compound & symmetry & case & theory & remark & ionisation energy [eV] \\
\hline
(102) BaSrZrO4 surface & #107 & - & ML-r2SCAN & - & 4.49 \\
In2GeTeSe & P312 & (2-1-12) surface & ML-r2SCAN+rVV10 & - & 5.09 \\
(100) RbCdBO3 surface & #198 & - & ML-r2SCAN+rVV10 & - & 4.82 \\
Zn6Sc5N9 & P-3m1 & (0001) surface & ML-r2SCAN & - & 3.96 \\
(102) ScAgOSe surface & #129 & - & ML-r2SCAN & - & 4.64 \\
(100) Ca2SbN3 surface & #36 & - & ML-r2SCAN+rVV10 & - & 3.56 \\
(100) SrAg2O2 surface & #141 & - & ML-r2SCAN & - & 4.26 \\
(100) CaZnO2 surface & #33 & - & ML-r2SCAN & - & 4.44 \\
(100) Sr2Al2Se5 surface & #61 & - & ML-r2SCAN+rVV10 & - & 5.22 \\
(10-1) Ge2TiO6 surface & #14 & - & ML-r2SCAN & - & 8.26 \\
Ba4CaO5 & I4/m & (001) surface & ML-r2SCAN+rVV10 & - & 3.23 \\
(-121) C19H17NS2 surface & #2 & - & ML-r2SCAN & - & 5.01 \\
Sb2Te2S & Pnma & (001) surface & ML-r2SCAN+D4 & - & 4.99 \\
(001) KBC2O6 surface & #5 & - & ML-r2SCAN & - & 5.83 \\
BaTa2B2O9 & R-3m & (10-14) surface & ML-r2SCAN & - & 6.64 \\
(001) ZnMoPoO6 surface & #18 & - & ML-r2SCAN+D4 & - & 8.12 \\
KB4CN3 & Cmcm & (100) surface & ML-r2SCAN & - & 1.29 \\
PbBiO(SbO4) & #12 & (112) facet & ML-r2SCAN & - & 5.97 \\
(010) KNa2YSi6O15 surface & #74 & - & ML-r2SCAN & - & 5.76 \\
(0001) Cs3KY4O8 surface & #147 & - & ML-r2SCAN+rVV10 & - & 1.80 \\
(100) La7Mn3In3Se7S10 surface & #79 & - & ML-r2SCAN+rVV10 & - & 4.63 \\
(010) Sr2Si surface & #62 & - & ML-r2SCAN & - & 2.70 \\
(010) Si3Ge2Pt5Se5 surface & #29 & - & ML-r2SCAN+rVV10 & - & 5.60 \\
(0001) KPa3O8 surface & #166 & - & ML-r2SCAN+rVV10 & - & 3.61 \\
PdSb2O6 & P-31m & (0001) surface & ML-r2SCAN & - & 6.40 \\
(100) KGe surface & #14 & - & ML-r2SCAN+rVV10 & - & 2.46 \\
(310) Mg3NiH4O6 surface & #64 & - & ML-r2SCAN+U & - & 4.84 \\
(0001) SrCa2N2 surface & #164 & - & ML-r2SCAN & - & 2.07 \\
(0001) AlGeSe surface & #166 & - & ML-r2SCAN+rVV10 & - & 4.62 \\
(110) GeSiO4 surface & #109 & - & ML-r2SCAN & - & 8.28 \\
(102) MgHgBe2Te4 surface & #121 & - & ML-r2SCAN & - & 5.55 \\
Tb2(SO3)2(SO4) & #15 & (010) facet & ML-r2SCAN & 4f levels left out & 6.99 \\